Rough figures, taken from calculations and perturbed at random

approximate HSE06 gives Sc on the Hf site next to Y replacing a Hf atom in monoclinic HfO2 a complex binding energy with E_F at mid-gap of -0.69 eV.